Estimated by a model fitted to DFT

surrogate r²SCAN+rVV10 predicts that P-3m1 BaMg2Sb2(10-11) on P31c Si3N4(10-10) has a work of separation per unit area of 1.69 J/m².
surrogate r²SCAN+rVV10 predicts that Pm-3m MgPd(110) on Pm-3m YZn(111) has a work of separation per unit area of 2.4 J/m².
surrogate r²SCAN+rVV10 predicts that pentatantalum trisilicide (110)/Nb<sub>3</sub>Se<sub>4</sub>(10-10) has a work of separation per unit area of 2.23 J/m².
surrogate r²SCAN+rVV10 gives molybdenum monocarbide (11-20)/YMg(100) a work of separation per unit area of 3.25 J/m².
surrogate r²SCAN+rVV10 gives Fd-3m LuIr2(111) on Pnma ZrPtGe(001) a work of separation per unit area of 3.86 J/m².
surrogate r²SCAN+rVV10 gives tantalum carbide (100)/vanadium monoboride (001) a work of separation per unit area of 3.55 J/m².
surrogate r²SCAN+rVV10 gives Sr<sub>3</sub>SiO(100)/copper aluminum disulfide (110) a work of separation per unit area of 1.13 J/m².
surrogate r²SCAN+rVV10 predicts that I41md TaP(001) on I41/amd Sn(110) has a work of separation per unit area of 3.41 J/m².
surrogate r²SCAN+rVV10 gives Ru<sub>2</sub>Si(001)/YbHg(100) a work of separation per unit area of 2.83 J/m².
surrogate r²SCAN+rVV10 predicts that Fm-3m VN(100) on I41/amd Mo2N(100) has a work of separation per unit area of 3.84 J/m².
surrogate r²SCAN+rVV10 predicts that Im-3m Mo(100) on P63/mmc NiSb(10-10) has a work of separation per unit area of 3.12 J/m².
surrogate r²SCAN+rVV10 predicts that bismuth oxyfluoride (001)/zinc metasilicate (110) has a work of separation per unit area of 0.65 J/m².
surrogate r²SCAN+rVV10 gives Fd-3m NdPt2(110) on P-4m2 InGaP2(112) [zincblende (110)] (remark: this method failed a lab check: work of separation) a work of separation per unit area of 2.17 J/m².
surrogate r²SCAN+rVV10 predicts that R3m NiS(11-20) on P63/mmc BaAgP(10-10) (remark: this method failed a lab check: work of separation) has a work of separation per unit area of 1.02 J/m².
surrogate r²SCAN+rVV10 predicts that P-3m1 Ti2O(10-10) on C2/m Ni3Sn4(001) has a work of separation per unit area of 3.68 J/m².
surrogate r²SCAN+rVV10 predicts that zirconium monosilicide (010)/tetragonal zirconia(001) (remark: this method failed a lab check: work of separation) has a work of separation per unit area of 1.66 J/m².
surrogate r²SCAN+rVV10 predicts that ditantalum nitride (11-2-1)/bismuth oxytelluride (112) (remark: this method failed a lab check: work of separation) has a work of separation per unit area of 2.18 J/m².
surrogate r²SCAN+rVV10 predicts that hexagonal cadmium sulfide (10-10)/lanthanum bromide (10-10) has a work of separation per unit area of 0.26 J/m².
surrogate r²SCAN+rVV10 gives indium(101)/copper aluminum diselenide (103) (remark: this method failed a lab check: work of separation) a work of separation per unit area of 0.74 J/m².
surrogate r²SCAN+rVV10 predicts that Cu<sub>3</sub>Au(110)/nickel(110) has a work of separation per unit area of 3.55 J/m².
surrogate r²SCAN+rVV10 gives P6/mmm MgB2(0001) on I41/a SrZnF4(101) (remark: this method failed a lab check: work of separation) a work of separation per unit area of 1.75 J/m².
surrogate r²SCAN+rVV10 gives chrome carbide (100)/calcium sulfide (100) (remark: this method failed a lab check: work of separation) a work of separation per unit area of 1.31 J/m².
surrogate r²SCAN+rVV10 predicts that fcc cobalt(111)/BaMoO<sub>3</sub>(111) has a work of separation per unit area of 3.14 J/m².
surrogate r²SCAN+rVV10 gives TiAlN<sub>2</sub>(001) [rock salt (100)]/YPt<sub>3</sub>(110) a work of separation per unit area of 3.41 J/m².
surrogate r²SCAN+rVV10 gives ScNiSb(110)/cesium dichloroiodide (01-12) a work of separation per unit area of 1.95 J/m².
surrogate r²SCAN+rVV10 gives Pnnm FeAs2(101) on F-43m CdS(100) a work of separation per unit area of 1.28 J/m².
surrogate r²SCAN+rVV10 predicts that PtSn<sub>2</sub>(111)/titanium nitride (100) has a work of separation per unit area of 0.91 J/m².
surrogate r²SCAN+rVV10 predicts that P63/mmc Tl(0001) on C2/m HgCdO2(11-1) (remark: this method failed a lab check: work of separation) has a work of separation per unit area of 0.81 J/m².
surrogate r²SCAN+rVV10 gives nickel monoaluminide (110)/rhodium(III) sulfide (100) (remark: this method failed a lab check: work of separation) a work of separation per unit area of 2.06 J/m².
surrogate r²SCAN+rVV10 predicts that B-ended scandium diboride (11−21) covered by silver(111) (remark: this method has passed no lab check, and failed one on pairs that react) has an interface separation energy of 2.28 J/m².
surrogate r²SCAN+rVV10 gives tetragonal yttrium disilicide (103)/diplatinum silicide (112) a work of separation per unit area of 2.49 J/m².
surrogate r²SCAN+rVV10 gives YbHg(100)/strontium chloride (111) (remark: this method failed a lab check: work of separation) a work of separation per unit area of 0.35 J/m².